Properties predicted by machine learning for possibly hypothetical materials (not simulated directly).

We ran ML-r2SCAN+rVV10 on ordered Y₃Hf₀.₅Ti₁.₅N₄ (P3̄m1, trigonal) and found that its formation energy per atom is -1.77 eV atom⁻¹. We ran ML-r2SCAN meta-GGA on CaLuCuSe2S (Cmcm) and found that its predicted band gap is 1.36 eV. We ran ML-r2SCAN meta-GGA on La₂Pd₃P (Fmmm, orthorhombic) and found that its predicted band gap is 0.00 eV. When a-As₂₉Se₂₂Te₄₉ is calculated with ML-r2SCAN with HSE06's shift (remark: a learned potential made the glass; this method failed a lab check), the predicted Tauc gap energy ET is 0.81 eV. We ran ML-HSE06 hybrid DFT on a-Si₀.₈Mg₀.₂OxNy (N/(N+O) = 0.27) (remark: a learned potential made the glass) and found that its predicted gap with tail states is 4.56 eV. When the (102) surface of CdZn₆BeTe₈ (P4̄2m, tetragonal) is calculated with ML-r2SCAN+rVV10, the surface formation energy is 0.42 J/m2. We ran ML-RPBE on the (010) surface of Ac3Os (Fddd) and found that its RPBE adsorption energy of O is -2.35 eV. We ran ML-r2SCAN meta-GGA on VFeRuPt (Pmmm) and found that its predicted band gap is 0.00 eV.